Estimates, from a fitted model

# ML-estimated band gap [eV]; ML-estimated shear modulus [GPa]; ML-estimated linear thermal expansion coefficient [10⁻⁶/K]
AgPb0.35Bi0.65P2Se6: 1.42, 13.2, 15.1
Y0.26Ho0.74PO4: 8.16, 63, 6.0
Cd0.91Zn0.09Te [F-43m]: 1.57, 14.8, 5.5
Sc1.8Cd0.2PbS4: 1.65, 33.4, 12.7
NaBiS0.98P0.02O: 1.58, 21.4, 19.7
CuBiP2O6: 2.36, 29.0, 10.2
Cs1.4Rb0.6PtI6: 1.26, 5.9, 42.0
SnMgAs2: 1.11, 23.6, 4.8
Y0.098Gd0.882Eu0.01Tb0.01AlO3: 6.95, 121, 8.1
Ba2DyO6Ta: 4.41, 86, 7.0
Yb0.06Y1.94SeO2: 3.53, 61, 10.3
InAgSTe: 1.39, 14.4, 6.4
CsSbP2Se6: 2.10, 8.7, 19.9
Na0.5K0.5AsSe2 [Cc]: 1.85, 9.2, 28.7
NiGeO3: 3.77, 95, 9.0
Ga1.71Sb0.29Se0.3: 0.80, 27.1, 14.6